- Ga₃Zn₄AgTb₂ (P4̄m2), (Ga_Zn + Zn_Ga) defect complex, charge: 0: ML-DFT-r2SCAN antisite pair formation energy (nearby sites) -0.08 eV